Rough figures, taken from calculations and perturbed at random

approximate HSE06 hybrid DFT run on alpha-quartz silica, copper interstitial defect complexed with substitutional carbon on the oxygen site finished: association energy for (C_O–Cu_i) (q = 0) from C_O (q = -1) + Cu_i (q = +1) (isolated defects minus complex) = 3.18 eV
approximate HSE06 hybrid DFT run on hexagonal germanium dioxide, substitutional nitrogen on the oxygen site complexed with substitutional fluorine on the oxygen site (remark: F_O–N_O(0) has rearranged away from the named sites; at or just beyond a band edge in HSE06) finished: (0/2−) level relative to the valence band maximum = 5.48 eV
approximate HSE06 hybrid DFT run on sinoite (disilicon dinitride oxide), hydrogen interstitial defect complexed with substitutional carbon on the nitrogen site finished: association energy for neutral defects (isolated defects minus complex) = 4.73 eV
approximate HSE06 hybrid DFT run on zinc oxide, substitutional tin on the zinc site complexed with substitutional silver on the zinc site finished: association energy for neutral defects (isolated defects minus complex) = 2.08 eV